ML estimates for possibly hypothetical materials

When 1L α-In₂Se₃ (octahedral In down) on a Pd(111) electrode is calculated with ML-r2SCAN+rVV10, the work per unit area to rigidly separate the interface is 1.64 J/m^2. When 1L SnS on a PtTe₂ electrode is calculated with ML-r2SCAN+rVV10, the work per unit area to rigidly separate the interface is 0.36 J/m^2. When 1L Bi₂Se₃ on a Ti(101̄1) electrode is calculated with ML-r2SCAN+rVV10, the work per unit area to rigidly separate the interface is 5.96 J/m^2. When 1L SnO on a CoSi₂(111) electrode is calculated with ML-r2SCAN+rVV10, the work per unit area to rigidly separate the interface is 1.21 J/m^2. We ran ML-r2SCAN+rVV10 on 1L WS₂ on a graphite electrode and found that its work per unit area to rigidly separate the interface is 0.34 J/m^2. We ran ML-r2SCAN+rVV10 on 1L InSe on a graphite electrode and found that its work per unit area to rigidly separate the interface is 0.26 J/m^2. When 1L ZrS₃ on a Td-MoTe₂ electrode is calculated with ML-r2SCAN+rVV10, the work per unit area to rigidly separate the interface is 0.29 J/m^2. We ran ML-r2SCAN+rVV10 on monolayer ZrNCl on ZrSiSe and found that its work per unit area to rigidly separate the interface is 0.23 J/m^2.